Among its properties, GaSiN2 has an ML-estimated Young's modulus of 406 GPa.